ML estimates for real and hypothetical materials (not simulated directly).

- Si3As2O9 (P63mc): ML-r²SCAN index of refraction 1.642
- Mg2ScSnO6 (P1): ML-HSE06 index of refraction 2.07